To the reader: each result here is what a machine-learned model estimates the named functional would give, not a calculation or measurement. Some random noise has been added.

Next is Ge with Al at a site normally held by Ge sitting right next to Si at a site normally held by Ge, where estimated HSE06 puts the pair binding energy (neutral charge states, negative if unbound) at 0.0 eV.
In the case of a single Cu atom replacing Ge immediately neighbouring the Mn_Ge substitutional defect in SiGe (F-43m), the complex binding energy (sum of the two neutral formation energies minus that of the neutral pair) from estimated HSE06 is about 0.47 eV.
Estimated HSE06 | interstitial Pt adjacent to Na at an interstitial site in Si (Fd-3m) | binding energy (separated minus paired, all defects neutral) | 1.19 eV
Here the total complex binding energy (summed formation energies of the neutral constituents minus that of the neutral cluster) for the dopant-decorated vacancy BiTe2V in silicon is given by estimated HSE06 as 7.47 eV.
Density functional theory with estimated HSE06 puts the neutral-pair binding energy (positive when the pair is more stable than its separate neutral parts) for the nearest-neighbour configuration of one Nb atom in place of a host Si atom and a single Sn atom replacing Ge in SiGe, ordered as zinc blende (the real alloy is random) at 0.3 eV.
Evaluating the sequential binding energy (energy with which the preformed neutral cluster holds one further neutral interstitial) for the Ag_i defect attached to a monovacancy with two Se substituted in its first shell in Si with estimated HSE06 gives 3.2 eV.
According to estimated HSE06, the complex binding energy (sum of the two neutral formation energies minus that of the neutral pair) for interstitial Mn as a nearest neighbour of substitutional Cu in germanium equals 2.0 eV.
Estimated HSE06 pair binding energy (energy of the isolated neutral defects minus that of the neutral pair) for the Ga_Ge substitutional defect in the first coordination shell of S at a site normally held by Ge in germanium: about 1.6 eV.
Note that the estimated HSE06 defect-pair binding energy for a pair of adjacent defects in SiGe (F-43m) comprising Sr substituting for Si and Ag at a site normally held by Ge (remark: all defects neutral) is about 1.8 eV.
